Predictions of a model fitted to DFT for known or invented materials (not first-principles results)

ML-r2SCAN+rVV10 with HSE06 band edges predicts that a missing S atom (VS) in RbLiZnS2 (#119) (remark: further charges may be stable) has a (0/-1) defect level above the top of the valence band of 3.45 eV. ML-r2SCAN gives the (010) surface of Ba3Sr2Lu6Zr2Al2N14 (Cm) a surface energy per unit area of 1.49 J/m². ML-r2SCAN predicts that Sr0.75B0.17Nb0.08 metallic glass (remark: a learned potential made the glass; the modulus is about 15% above a fully relaxed glass's) has an E-modulus of 17.9 GPa. ML-r2SCAN+rVV10 gives C2H10K4N2OPbSe4 (P-1) an effective mass of electrons of 0.66 m_0. ML-r2SCAN gives Rh2Pt2Ga (#12) an intraband plasma frequency of 3.64 eV. an ML model of a learned potential gives amorphous As8Ge13S79 a density (d) of 2.33 g cm⁻³. ML-HSE06 + spin-orbit coupling predicts that the GaSb0.3125As0.6875/Al0.5625Ga0.4375As0.4375Sb0.5625 heterojunction, pseudomorphic on GaSb(110) (remark: this method failed a lab check) has a band offset CBM(second layer) − CBM(first layer) of 0.82 eV. ML-r2SCAN gives Sr3Si9Te5Mo7 (#116) (remark: without LO-TO splitting) a highest optical phonon frequency at Γ of 454 1/cm.